# Estimates from a network trained on simulations for known or invented materials (not first-principles results)

## Pd₂PtGe₃ (Pnma, no. 62)
ML-r2SCAN results
Drude plasma energy ħΩ_p: 4.39 eV